Approximate values from a learned model

ML-r2SCAN meta-GGA predicts that In₂O₃-ZnO-Ga₂O₃-Al₂O₃ glass (28.7 mol% In₂O₃, 16.3 mol% Ga₂O₃ and 10.1 mol% Al₂O₃, balance ZnO) (remark: a learned potential made the glass) has a low-frequency dielectric constant of 13.3.
ML-HSE06 hybrid DFT predicts that InGaTe₃O₉ (space group Imm2, orthorhombic) has an ε∞ of 3.89.
ML-r2SCAN meta-GGA gives the (011) surface of Na₄WO₂N₂ (space group P1̄, triclinic) (from the bulk band edges) an ionization potential of 3.50 eV.
ML-r2SCAN with HSE06 band edges gives the VIr/Ge(111) contact (remark: this method failed a lab check) a ΦBn of 0.61 eV.
ML-HSE06 hybrid DFT gives the (101) surface of GeSe₂ (space group Fdd2, orthorhombic) (from the bulk band edges) an ionization potential of 6.44 eV.
ML-HSE06 hybrid DFT gives the (101) surface of CsCaBr₃ (space group Pnma, orthorhombic) (from the bulk band edges) an ionization potential of 7.41 eV.
ML-r2SCAN, quasi-harmonic to first order predicts that half-Heusler TiPdSb has an αV/3 at 300 K (r2SCAN) of 10.1 ppm/°C.
ML-r2SCAN meta-GGA predicts that BaMg₄MnZn₁₆ (space group R3, rhombohedral) has a Drude plasma energy ħΩ_p of 3.42 eV.